Estimates for ideal, clean interfaces

Compound, Method, Remark, Result
Nb3Si2 (110) [P4/mbm]/AlP (110) [F-43m], surrogate r2SCAN+rVV10, this method failed a lab check: work of separation, interface separation energy 2.68 J/m2
Pm-3m VTc(110) on Fm-3m ThP(100), surrogate r2SCAN+rVV10, -, interface separation energy 2.99 J/m2
Mo (110) in contact with InTaO4 (−111), surrogate r2SCAN+rVV10, this method failed a lab check: a work of adhesion's change between two substrates, work of interfacial separation per unit area 2.04 J/m2
Al (111) in contact with Pd2Si (10−11), surrogate r2SCAN+rVV10, "this method has passed no lab check, and failed one on pairs that react", work of interfacial separation per unit area 2.71 J/m2
Ba2HfS4 (001) [I4/mmm]/MgBr2 (0001) [P-3m1], surrogate r2SCAN+rVV10, -, interface separation energy 0.26 J/m2
Co2B (110) [I4/mcm]/RuAl2 (111) [Fddd], surrogate r2SCAN+rVV10, this method failed a lab check: work of separation, interface separation energy 4.11 J/m2
ScPt3 (100) [Pm-3m]/ZnGeP2 (100) [I-42d], surrogate r2SCAN+rVV10, this method failed a lab check: work of separation, interface separation energy 2.95 J/m2
P63mc ZnO(11-20) on F-43m BeTe(110), surrogate r2SCAN+rVV10, -, interface separation energy 1.01 J/m2
Co (110) [Fm-3m]/Hf (0001) [P63/mmc], surrogate r2SCAN+rVV10, -, interface separation energy 4.69 J/m2
NdHg (110) [Pm-3m]/ZrSiO4 (100) [I41/amd], surrogate r2SCAN+rVV10, this method failed a lab check: work of separation, interface separation energy 1.3 J/m2
BaTiO3 (100) [P4mm]/Sr2TiO4 (001) [I4/mmm], surrogate r2SCAN+rVV10, -, interface separation energy 2.98 J/m2
Pt (111) [Fm-3m]/Ba3W2O9 (11-20) [R-3c], surrogate r2SCAN+rVV10, this method failed a lab check: work of separation, interface separation energy 0.83 J/m2